Predictions of a model fitted to DFT for possibly hypothetical materials (not first-principles results).

ML-r²SCAN run on Ag3PO4 (space group P212121) finished: E_f = -1.22 eV/atom
ML-r2SCAN+rVV10 run on Ba2SnP2 (space group P21/c) finished: E_f = -1.04 eV/atom
ML-r²SCAN run on orthorhombic Bi4Ag3Eu3 (space group Pmma, No. 51) finished: E_f = -0.63 eV/atom
ML-r²SCAN run on monoclinic Cu2Ca2Si (space group C2/c, No. 15) finished: E_f = -0.32 eV/atom
ML-r2SCAN+rVV10 run on monoclinic SiTeSe (space group Cc, No. 9) finished: E_f = -0.25 eV/atom
ML-r2SCAN+rVV10 run on NdCrTe3 (space group Pnma) finished: E_f = -1.08 eV/atom
ML-r²SCAN run on tetragonal Mg3La2N4 (space group I4/mmm, No. 139) finished: E_f = -1.08 eV/atom
ML-r2SCAN+rVV10 run on triclinic C30H22N2S6 (space group P-1, No. 2) finished: E_f = 0.07 eV/atom